# Approximate values from a learned model for known or invented materials

ML-r²SCAN+rVV10 with HSE06 band edges run on Bi(0001)/SrO-ended SrTiO3(001) interface finished: electron barrier = 2.10 eV
ML-DFT-r2SCAN run on hafnium silicon niobium oxide glass (Si/(Hf+Si+Nb) = 0.27, Nb/(Hf+Si+Nb) = 0.16) (remark: a learned potential made the glass) finished: static dielectric constant = 13.6
ML-DFT-r2SCAN run on orthorhombic Sc5Ag6Al in Immm finished: plasma frequency = 3.47 eV
ML-r²SCAN+rVV10 run on hafnium germanium silicon oxide glass (Hf0.4Ge0.33Si0.27O2) (remark: a learned potential made the glass) finished: formation energy = -2.81 eV/atom
ML-DFT-r2SCAN run on (111)-oriented tetragonal SrMg2IrGa surface in P4/mmm finished: work function = 3.32 eV
an ML model of a learned potential run on germanium magnesium aluminum oxide glass (Mg/(Ge+Mg+Al) = 0.31, Al/(Ge+Mg+Al) = 0.15) finished: density = 3.40 g/cm³
an ML model of the study of adsorption in HSE06 (starting from r²SCAN's structures) run on (0001)-oriented hexagonal Re3TcC2 surface in P6_3/mmc finished: adsorption energy of O by HSE06 = -0.75 eV
an ML model of a dielectric-dependent hybrid with spin–orbit coupling run on interface of AgTaO3 with LaAlxSc1−xO3 (x = 0.5), strained to SrTiO3 (001) (remark: this method failed a lab check) finished: electron barrier from the first layer into the second = 2.45 eV